Machine-learning estimates, not calculations

formula, functional, remark, work of separation [J/m²]
SrCl₂(111) deposited on Si₂CN₄(100), ML-estimated r²SCAN+rVV10, -, 0.41
WP₂(111) deposited on cubic GaN(110), ML-estimated r²SCAN+rVV10, this method failed a lab check: work of separation, 2.01
TiGe₂(001) deposited on hexagonal CdSe(0001)A, ML-estimated r²SCAN+rVV10, this method failed a lab check: work of separation, 0.99
SnF₃(110) deposited on KTbS₂(101̄4), ML-estimated r²SCAN+rVV10, -, 0.49
Cu(100) deposited on BiOF(001), ML-estimated r²SCAN+rVV10, this method failed a lab check: work of separation, 0.75
Fm-3m NiSi2(111) on Fm-3m BaTe(100), ML-estimated r²SCAN+rVV10, this method failed a lab check: work of separation, 0.63
Pbcn Mo2C(101) on Fm-3m Th(111), ML-estimated r²SCAN+rVV10, -, 3.89
SiO₂(110) (I4̄2d) deposited on TaON(100), ML-estimated r²SCAN+rVV10, -, 2.84
PbI₂(0001) [4H polytype] deposited on BiOBr(001), ML-estimated r²SCAN+rVV10, -, 0.19
AlN(112̄0) deposited on CsS(101), ML-estimated r²SCAN+rVV10, -, 0.64
Fm-3m Al(100) on R-3m Pt3Te4(0001), ML-estimated r²SCAN+rVV10, -, 0.84
Fm-3m Pt(111) on R-3 ZnPdF6(01-12), ML-estimated r²SCAN+rVV10, this method failed a lab check: work of separation, 1.01
BeTe(110) deposited on CdSnP₂(100), ML-estimated r²SCAN+rVV10, -, 0.52
P63/mmc Ti3Al(0001) on P63/mmc AlTi4N3(0001), ML-estimated r²SCAN+rVV10, -, 4.88
MgSiAs₂(001) deposited on Cu₂CdGeTe₄(001), ML-estimated r²SCAN+rVV10, -, 0.8
WC(101̄0) deposited on Mn₃Ga(001), ML-estimated r²SCAN+rVV10, -, 4.4
MoP(101̄0) deposited on Ni₃Sn₄(201̄), ML-estimated r²SCAN+rVV10, -, 2.03
CoSi(110) deposited on Ti₅Te₄(110), ML-estimated r²SCAN+rVV10, -, 1.21
KPrO₂(101̄4) deposited on BaS(100), ML-estimated r²SCAN+rVV10, -, 0.39
I4/mmm In(001) on F-43m GaSb(100), ML-estimated r²SCAN+rVV10, this method failed a lab check: work of separation, 1
Fe(110) on a B-terminated CuAl2-type Ta₂B(001) substrate, ML-estimated r²SCAN+rVV10, "this method has passed no lab check, and failed one on pairs that react", 4.94
R-3m PtCoO2(0001) on Pm-3m SmRh(110), ML-estimated r²SCAN+rVV10, -, 5.04
Sr₃SnO(100) deposited on BaF₂(111), ML-estimated r²SCAN+rVV10, this method failed a lab check: work of separation, 0.7
Pb(001) on a ruthenium diboride-type RuB₂(210) substrate, ML-estimated r²SCAN+rVV10, "this method has passed no lab check, and failed one on pairs that react", 1.51
ScB₂(112̄0) deposited on Mo₂B(001), ML-estimated r²SCAN+rVV10, -, 4.5
Fm-3m Ag(111) on Fm-3m Cs2TeCl6(110), ML-estimated r²SCAN+rVV10, this method failed a lab check: work of separation, 0.34
I4/mmm Ba3In2O6(001) on P3121 GaPO4(0001), ML-estimated r²SCAN+rVV10, -, 1.65
Ba₃SnO(110) deposited on Ti₂AlC(0001), ML-estimated r²SCAN+rVV10, -, 1.46
I4/mmm TiAl3(112) on Pm-3m NbRh3(110), ML-estimated r²SCAN+rVV10, -, 4.56
Pm-3m Po(100) on P-3m1 SiTe2(01-11), ML-estimated r²SCAN+rVV10, -, 0.42
Pd₄S(001) deposited on NbGa₃(112), ML-estimated r²SCAN+rVV10, -, 3.7
HfC(100) deposited on cubic GaN(100), ML-estimated r²SCAN+rVV10, this method failed a lab check: work of separation, 3.22